Learned estimates of DFT results for known or invented materials (not calculations)

With ML-r2SCAN, we obtain for amorphous Pt83Sn17 oxide (remark: a learned potential made the glass) a static dielectric constant of 13.3.
With ML-r2SCAN, we obtain for melt-quenched amorphous titanium-indium-tellurium-sulfur (19 at.% Ti, 8 at.% In, 54 at.% Te and 19 at.% S) (remark: a learned potential made the glass) a static dielectric constant of 27.0.
With ML-r2SCAN, we obtain for melt-quenched amorphous Al₃₁.₄Mg₈.₃Si₁.₇O₅₈.₇ (remark: a learned potential made the glass) a static dielectric constant of 8.5.
With ML-r2SCAN, we obtain for melt-quenched amorphous indium-germanium-silicon-tellurium (13 at.% In, 20 at.% Ge, 27 at.% Si and 40 at.% Te) (remark: a learned potential made the glass) a static dielectric constant of 21.9.